Estimated by a model fitted to DFT

A N interstitial beside Cd replacing a Ga atom in α-GaN was studied in ML-HSE06, where its fixed-charge binding energy (q = -1) equals 0.18 eV.
Within ML-HSE06, the O vacancy beside substitutional N on the O sublattice in polar orthorhombic HfO2 is found to have a binding energy (positive if they attract) (N_O(-1) + v_O(0) → N_O–v_O(-1)) of 0.12 eV.
The first-neighbour pair formed by substitutional Pd on the Si site and the Au_Si substitutional defect in diamond cubic Si (Fd-3m) was studied in ML-HSE06, where its complex binding energy for total charge +1 equals 1.48 eV.
Ag on Si's site next to interstitial O in 3C-SiC was studied in surrogate HSE06, where its binding energy associated with Ag_Si(-1) + O_i(0) → Ag_Si–O_i(-1) equals 0.99 eV.
Within ML-estimated HSE06, the Y_Si substitutional defect and Cl at a site normally held by N on neighbouring sites in Si2N2O (Cmc21) is found to have a binding energy (positive if they attract) (between neutral defects) of 3.65 eV.
Within ML-estimated HSE06, Y on Al's site next to interstitial Ni in wurtzite AlN is found to have a stabilization energy of the pair in Y_Al(0) + Ni_i(-1) → Y_Al–Ni_i(-1) of 0.52 eV.
Within surrogate HSE06, a complex of Bi substituting for C and an extra Na atom between lattice sites at nearest-neighbour separation in diamond is found to have an energy released by the reaction Bi_C(+1) + Na_i(+1) → Bi_C–Na_i(+2) of -0.81 eV.
Within ML-predicted HSE06, a nearest-neighbor pair of interstitial hydrogen and a Be_Al substitution in α-Al2O3 is found to have a binding energy (positive if they attract) (Be_Al(-1) + H_i(+1) → Be_Al–H_i(0)) of 1.23 eV.